Machine-learning estimates, not calculations

When cubic ThN(100) grown on SiO2(001) [I-42d] is calculated with estimated r²SCAN+rVV10 (remark: this method failed a lab check: work of separation), the ideal work of separation is 2.23 J/m^2.